These calculated values have been blurred a little, so none is exact

| Formula | Space group | Case | Functional | Remark | Result |
|---|---|---|---|---|---|
| monoclinic ZrO2 | P21/c | nearest-neighbour configuration of Y occupying one Zr site and the O vacancy | approximate HSE06 | - | distance of the 0/-1 level below the conduction band 0.34 eV |
| wurtzite GaN | P63mc | nearest-neighbor pair of the Ga vacancy and In in place of one Ga atom | approximate HSE06 | In_Ga–v_Ga(+1) can rearrange into a lower defect; In_Ga–v_Ga can rearrange into a lower defect | complex binding energy for total charge +1 -0.3 eV |
| zinc-blende GaP | - | F atom at an interstitial site in the -1 charge state | approximate r2SCAN | - | migration barrier (in all three dimensions) 0.68 eV |
| 2H-MoS2 | - | complex of a Nb atom occupying a Mo site and a missing Mo atom | approximate HSE06 | - | binding energy of the neutral pair 0.25 eV |
| wurtzite AlN | - | complex of substitutional lithium on the aluminum sublattice and a S_N substitution | approximate HSE06 | - | location of ε(+2/+1) above the valence band edge 0 eV |
| monoclinic HfO2 | - | H_i defect next to La occupying one Hf site | approximate HSE06 | - | energy lowering upon pairing, La_Hf(-1) + H_i(+1) → La_Hf–H_i(0) 0.41 eV |
| bixbyite Y2O3 | - | vacancy on the oxygen site beside hafnium replacing an yttrium atom | approximate HSE06 | - | +2/+1 level, VBM-referenced 3.95 eV |
| zinc-blende GaSb | - | O in interstitial configuration with charge 0 | approximate r2SCAN | - | long-range migration barrier (in all three dimensions) 1.41 eV |
| 4H-SiC | P63mc | Be on the Si sublattice as a nearest neighbour of F substituting for C | approximate HSE06 | - | binding energy of the neutral pair 6.08 eV |
| theta-Al2O3 | - | single O vacancy and a single Mg atom replacing Al side by side | approximate HSE06 | - | binding energy when E_F lies at the valence band's top 0.75 eV |
| CaF2 | Fm-3m | Na on Ca's site next to O on F's site | approximate HSE06 | the host may rearrange around Na_Ca–O_F(+1); the host may rearrange around O_F(+1) | binding energy (positive if they attract) (Na_Ca(0) + O_F(+1) → Na_Ca–O_F(+1)) 1.37 eV |
| AlAs | - | 0 state of interstitial Ni atoms, zinc-blende | approximate r2SCAN | - | migration energy (in all three dimensions) 0.66 eV |